Note: every value here is a machine-learned estimate of the named method's result; none was calculated or measured. Some random noise has been added.

For reference, the ML-estimated r2SCAN segregation energy (energy change on moving the dopant from inside the semiconductor to its most stable interface site) for the F_i defect at the junction of LaGe (relaxed from COD 7222537) and Ge(110) (remark: an idealized interface) is -3.4 eV.
The value we adopt for the ML-estimated r2SCAN segregation energy per atom (most stable interface position minus a position inside the semiconductor) of the Hf/Si(001) heterointerface hosting interstitial vanadium (remark: an idealized interface) is about -1.99 eV.
The predicted complex binding energy (sum of the two neutral formation energies minus that of the neutral pair) for one Te atom in place of a host O atom paired with the Mg monovacancy at nearest-neighbour distance in MgO (Fm-3m), using ML-estimated HSE06, is 2.2 eV.
Evaluating the work of separation for Cd(0001) on YF3(010) (β-YF3 structure) with Mg at 10.8 atoms per nm² trapped beneath the film (remark: this method failed a lab check: a work of adhesion's change between two substrates) with ML-estimated r2SCAN+rVV10 gives 0.5 J/m².
Applied to substitutional Sb at the interface that Si(111) forms with Y2In (remark: an idealized interface), ML-estimated r2SCAN gives the segregation energy per atom (most stable interface position minus a position inside the semiconductor) as about -0.48 eV.
The defect-pair binding energy (all species neutral, positive for attraction) obtained with ML-estimated HSE06 for the nearest-neighbour pair of the Ni_i defect and the Au interstitial in SiGe, ordered as zinc blende (the real alloy is random) is 0.9 eV.
The ML-estimated HSE06 pairwise binding energy for Y2O3 with one N atom in an interstitial position sitting right next to the Sr-on-Y substitution (remark: all defects neutral) is 0.83 eV.
If ML-estimated HSE06 is used for a defect pair in bixbyite Sc2O3 with the Ru-on-Sc substitution next to the H-on-O substitution, the resulting binding energy (neutral pair relative to its separate neutral parts, positive if bound) is about 0.9 eV.
The value we adopt for the ML-estimated r2SCAN interfacial dopant segregation energy of Lu on SiGe(110) with B on a host lattice site at the interface (remark: an idealized interface) is -1.1 eV.
For the neutral complex binding energy for substitutional Cl on the Ge site and a single Te atom replacing Ge on neighbouring sites in Ge (Fd-3m), the ML-estimated HSE06 value is about 2.1 eV.
In this work, the pair dissociation energy (energy needed to split the neutral pair into isolated neutral defects) for a single N interstitial directly beside Sn occupying one Si site in SiGe at the ML-estimated HSE06 level is 0.17 eV.
Within ML-estimated r2SCAN, the interfacial segregation energy for Bi on a host lattice site at the boundary between Ge(001) and a film of Ti5Ge3 (remark: an idealized interface) comes to -1.7 eV.
The binding energy for a defect pair in SiGe with Sn substituting for Si next to Be occupying one Ge site (remark: all defects neutral), according to ML-estimated HSE06, is 0.1 eV.
The short answer is that the ML-estimated HSE06 pair binding energy for Br at a site normally held by Ge and a single Sn atom replacing Ge in adjacent positions in the Ge (Fd-3m) lattice (remark: all defects neutral) is 0.78 eV.
